crystal & symmetry & method & result \\
\hline
KO$_5$PSc & Pnma, orthorhombic & ML-r2SCAN+U and HSE06 & ε$_∞$ 2.75 \\
Ga$_2$GeMgN$_4$ & Pc, monoclinic & ML-r²SCAN & electronic part of the relative permittivity at the r²SCAN level 5.05 \\
Bi$_2$Mg$_2$O$_{10}$V$_3$ & P-62m, hexagonal & ML-HSE06, on the structure from r2SCAN+U & ε$_∞$ 6.26 \\
Cr$_2$LiNaO$_{12}$V$_2$ & P-1, triclinic & ML-r²SCAN & electronic part of the relative permittivity at the r²SCAN level 3.87 \\
AlCu$_2$InS$_4$ & I-42m, tetragonal & ML-r²SCAN & electronic part of the relative permittivity at the r²SCAN level 7.02 \\
Zn4SnS6 & C222 & ML-r²SCAN & ε$_∞$ 5.69 \\
NaYGeO4 & Pnma & ML-HSE06 & ε$_∞$ 2.92 \\
Ga2AsHO6 & Pmn21 & ML-r²SCAN & electronic part of the relative permittivity at the r²SCAN level 3.63 \\
SSr$_3$Te$_2$ & I4/mmm, tetragonal & ML-r2SCAN and r2SCAN+rVV10 & ε$_∞$ 5.10 \\
AsNNa$_2$O$_2$ & Cmc2$_1$, orthorhombic & ML-r²SCAN & ε$_∞$ 2.79 \\
Li7NiMo12Se16 & R-3m & ML-HSE06 & ε$_∞$ 11.1 \\
C$_{28}$H$_{30}$N$_4$O$_4$ & P-1, triclinic & ML-HSE06 & ε$_∞$ 2.92 \\
CaMn(SiO3)2 & R-3 & ML-HSE06, on the structure from r2SCAN+U & ε$_∞$ 2.96 \\
Mg$_2$MnO$_6$W & P2$_1$/c, monoclinic & ML-r2SCAN+U & ε$_∞$ 4.68 \\
BaSrZnWO6 & F-43m & ML-HSE06 & ε$_∞$ 4.22 \\
As$_2$LiRbS$_9$Sr$_3$Zr & Pm, monoclinic & ML-r2SCAN and r2SCAN+rVV10 & ε$_∞$ 5.53 \\